Machine-learning estimates, not calculations

ML-predicted HSE06 gives the first-neighbour pair formed by N at a site normally held by O and substitutional Ba on the Hf site in HfZrO4 in Pc (an ordered alloy) a binding energy in the neutral charge state of 2.28 eV.